Estimates for ideal, clean interfaces

According to ML-r²SCAN+rVV10, LaTe(100) (Fm-3m) on CuAlO2(10-10) (P63/mmc) (remark: this method failed a lab check: work of separation) has a work of separation per unit area of 0.7 J/m2.
At the ML-r²SCAN+rVV10 level, Mo(110) (Im-3m) on Pt5Se4(001) (P21/c) shows a work of separation per unit area of 2.9 J/m2.
At the ML-r²SCAN+rVV10 level, LaMg2(100) (Fd-3m) on TbHg(110) (Pm-3m) shows a work of separation per unit area of 1.9 J/m2.
At the ML-r²SCAN+rVV10 level, Pm-3m RuAl(110) on Pmn21 Cu2CdSiSe4(010) (remark: this method failed a lab check: work of separation) shows a work of separation per unit area of 1.5 J/m2.
According to ML-r²SCAN+rVV10, CoPt(100) (P4/mmm) on Si(100) (Fd-3m) (remark: this method failed a lab check: work of separation) has a work of separation per unit area of 4 J/m2.
According to ML-r²SCAN+rVV10, Fm-3m TbAs(100) on P63/mmc WS2(0001) (remark: this method failed a lab check: work of separation) has a work of separation per unit area of 0.4 J/m2.
At the ML-r²SCAN+rVV10 level, Pa-3 PdSb2(100) on Pm-3m LaZn(111) shows a work of separation per unit area of 2.2 J/m2.
According to ML-r²SCAN+rVV10, Co2B(110) (I4/mcm) on NiSb(10-11) (P63/mmc) has a work of separation per unit area of 3.8 J/m2.
According to ML-r²SCAN+rVV10, P21/c Pb2O3(10-1) on P-43m Cu3TaTe4(110) has a work of separation per unit area of 0.8 J/m2.
According to ML-r²SCAN+rVV10, NiSi(011) (Pnma) on Al(111) (Fm-3m) has a work of separation per unit area of 2.2 J/m2.
According to ML-r²SCAN+rVV10, Al(111) (Fm-3m) on Ca2SnO4(010) (Pbam) (remark: this method failed a lab check: work of separation) has a work of separation per unit area of 2.2 J/m2.
At the ML-r²SCAN+rVV10 level, Pnma Co2Si(100) on Pnma GeS(001) (remark: this method failed a lab check: work of separation) shows a work of separation per unit area of 2.4 J/m2.
According to ML-r²SCAN+rVV10, BaTiF6(10-10) (R-3m) on K3OI(100) (Pm-3m) has a work of separation per unit area of 0.9 J/m2.
According to ML-r²SCAN+rVV10, C2/c BiVO4(010) on R-3m B(01-12) has a work of separation per unit area of 3.3 J/m2.
At the ML-r²SCAN+rVV10 level, RuAl(111) (Pm-3m) on InP(111)B (F-43m) (remark: this method failed a lab check: work of separation) shows a work of separation per unit area of 4.8 J/m2.
At the ML-r²SCAN+rVV10 level, RuAl(110) (Pm-3m) on WSe2(0001) (P63/mmc) (remark: this method failed a lab check: work of separation) shows a work of separation per unit area of 1 J/m2.
At the ML-r²SCAN+rVV10 level, Nb3Ge(100) (Pm-3n) on RbSmSe2(0001) (R-3m) (remark: this method failed a lab check: work of separation) shows a work of separation per unit area of 0.4 J/m2.
According to ML-r²SCAN+rVV10, Pt2Te3(0001) (R-3m) on W5Si3(100) (I4/mcm) has a work of separation per unit area of 1.2 J/m2.
According to ML-r²SCAN+rVV10, Co(0001) in contact with Pd-terminated PdCoO2(0001) (delafossite structure) (remark: this method has passed no lab check, and failed one on pairs that react) has an interface separation energy of 4.9 J/m2.
According to ML-r²SCAN+rVV10, NbSi2(10-10) (P6222) on Sr4P2O(001) (I4/mmm) (remark: this method failed a lab check: work of separation) has a work of separation per unit area of 1.8 J/m2.
At the ML-r²SCAN+rVV10 level, Ba2HfS4(001) (I4/mmm) on GaGeTe(0001) (R-3m) shows a work of separation per unit area of 0.3 J/m2.
According to ML-r²SCAN+rVV10, Hf2Ge(101) (I4/mcm) on TaNi3(001) (Pmmn) has a work of separation per unit area of 4.1 J/m2.
At the ML-r²SCAN+rVV10 level, Ta(110) in contact with Mo2N(001) (anti-anatase structure) (remark: this method has passed no lab check, and failed one on pairs that react) shows an interface separation energy of 4.5 J/m2.
At the ML-r²SCAN+rVV10 level, YN(100) (Fm-3m) on BaTiF6(11-20) (R-3m) shows a work of separation per unit area of 0.7 J/m2.